Estimated by a model fitted to DFT

ML-predicted r2SCAN+rVV10 predicts that a titanium digermanide (111) (Fddd)/titanium monoboride (001) (Pnma) junction has an ideal work of separation (W_sep) of 3.31 J/m^2.
ML-predicted r2SCAN+rVV10 gives cadmium(0001) on a carbon(110) (diamond type) substrate (remark: this method failed its lab check) a separation work of 1.56 J/m^2.
ML-predicted r2SCAN+rVV10 gives a hafnium oxide (101) (P4₂/nmc)/iron diarsenide (001) (Pnnm) junction an ideal work of separation (W_sep) of 1.1 J/m^2.
ML-predicted r2SCAN+rVV10 predicts that a xenon(111) (Fm3̄m)/Sb₂Te₂Se(0001) (R3̄m) junction has an ideal work of separation (W_sep) of 0.19 J/m^2.